Machine-learning estimates, not calculations

compound & system & method & result \\
\hline
4H-SiC & As_Si-Cr_i complex & surrogate HSE06 & fixed-charge binding energy (q = +3) -1.05 eV \\
wurtzite GaN & nearest-neighbor pair of a Cu atom at an interstitial site and F in place of one N atom & ML-predicted HSE06 & binding energy (attraction positive) for F_N(0) + Cu_i(-1) → F_N–Cu_i(-1) 1.23 eV \\